Crystal; Theory; Remark; Electron barrier height [eV]
a-SnO₂/SiGe; ML-r2SCAN with hybrid band edges; "a learned potential made the glass; this method failed a lab check"; -1.25
a-Pr₀.₆Ta₀.₄O₁.₉/Si; ML-r2SCAN with hybrid band edges; "a learned potential made the glass; this method failed a lab check; 4f levels left out"; 1.57
a-Ba₀.₈Ga₀.₂O₁.₁/InAlAs₂; ML-r2SCAN with hybrid band edges; "a learned potential made the glass; this method failed a lab check"; 1.13
amorphous HfMgO3 on monolayer MoSe2; ML-r2SCAN with hybrid band edges; "a learned potential made the glass; this method failed a lab check"; 2.58